Values estimated by a neural network for real and hypothetical materials:

ML-r²SCAN+U run on Sr2MnTiO6 (space group No. 225), calculated at 300 K finished: lattice thermal conductivity in 100 nm grains = 7.8 W/(m K)